Estimates for ideal, clean interfaces

Compound	Method	Remark	Interfacial work of separation [J/m^2]
body-centered tetragonal In(001)/tetragonal CoPt(101) interface	ML-estimated r²SCAN+rVV10	-	2.4
C15 NdPt2(111)/rhombohedral NaBiO3(0001) interface	ML-estimated r²SCAN+rVV10	this method failed a lab check: work of separation	3.7
orthorhombic PtSi(101)/pyrite-type PdAs2(111) interface	ML-estimated r²SCAN+rVV10	-	2.2
bcc Nb(100)/pyrochlore Gd2Ti2O7(100) interface	ML-estimated r²SCAN+rVV10	this method failed a lab check: work of separation	1.9
orthorhombic Sr2Ta2O7(010)/cubic K2SnCl6(110) interface	ML-estimated r²SCAN+rVV10	-	0.2
tetragonal PdHg(101)/orthorhombic Rb2Se3(110) interface	ML-estimated r²SCAN+rVV10	this method failed a lab check: work of separation	0.6
interface between Hf(0001) and HfC(001)	ML-estimated r²SCAN+rVV10	this method has passed no lab check, and failed one on pairs that react	3.1
β-Ta2N(11-2-1)/α-Pa(110) interface	ML-estimated r²SCAN+rVV10	-	4.2
hexagonal Li3P(0001)/trigonal Te(10-10) interface	ML-estimated r²SCAN+rVV10	-	0.6
I4/mcm Hf2Si(211) on Fm-3m Na2Se(110)	ML-estimated r²SCAN+rVV10	this method failed a lab check: work of separation	1.1
P-4m2 Si3Ge(112) [diamond structure (110)] on Fd-3m Ge(110)	ML-estimated r²SCAN+rVV10	-	3
Pnna GeAsSe(001) on Fm-3m PrN(100)	ML-estimated r²SCAN+rVV10	-	0.5
tetragonal MoO2(101)/L12 ScRh3(111) interface	ML-estimated r²SCAN+rVV10	-	3.1
cubic SrTl(110)/rhombohedral LiRhO2(10-14) interface	ML-estimated r²SCAN+rVV10	this method failed a lab check: work of separation	2.4
rock-salt LuN(100)/cubic CaO(100) interface	ML-estimated r²SCAN+rVV10	-	2.3
I4/mmm KrF2(101) on P-3m1 La2O2S(01-11)	ML-estimated r²SCAN+rVV10	-	1.3
orthorhombic CrB(010)/γ′-Cu3Al(021) interface	ML-estimated r²SCAN+rVV10	-	3.5
cubic LiBr(110)/SnSe(010) [Cmcm] interface	ML-estimated r²SCAN+rVV10	-	0.3
cubic LaRh2(110)/MoSi2-type TaNi2(112) interface	ML-estimated r²SCAN+rVV10	-	4.3
cubic MgSe2(100)/rock-salt NaI(100) interface	ML-estimated r²SCAN+rVV10	-	0.5
P-62m TaN(10-10) on P63/mcm Ti5Si3(10-10)	ML-estimated r²SCAN+rVV10	-	4.5
cubic CoGa(110)/cubic KTaO3(110) interface	ML-estimated r²SCAN+rVV10	this method failed a lab check: work of separation	1
cubic ScAl3(111)/rhombohedral CuAlO2(01-12) interface	ML-estimated r²SCAN+rVV10	this method failed a lab check: work of separation	1.3
hexagonal Hf5Al3N(10-10)/cubic V3Sn(110) interface	ML-estimated r²SCAN+rVV10	-	4.3